Calculated results with some random noise added

| Compound | Case | Theory | Remark | Result |
|---|---|---|---|---|
| baddeleyite-type hafnium oxide | Lu-F pair (Lu_Hf–F_i) | approximate HSE06 hybrid DFT | Lu_Hf–F_i(0) can rearrange into a lower defect; the host may rearrange around Lu_Hf–F_i(0); the host may rearrange around Lu_Hf–F_i(-1); Lu_Hf–F_i can rearrange into a lower defect | acceptor level (0/-1) above Ev 0.99 eV |
| 4H-silicon carbide | N-Sc pair (N_C–Sc_Si) | approximate HSE06 hybrid DFT | - | binding energy of the complex (energy released on pairing) for EF = Ev + Eg/2 1.38 eV |